Formula  Space group  Theory  Birefringence
MgHgCd2Se4  I-42m, No. 121  ML-DFT-HSE06  0.016
LiGaBr4  P2/c, No. 13  ML-r²SCAN and r²SCAN+rVV10  0.039
Fe2PtO5  C2/c, No. 15  ML-DFT-HSE06  0.162
C6H15IN3NaO3  P31c  ML-DFT-HSE06  0.025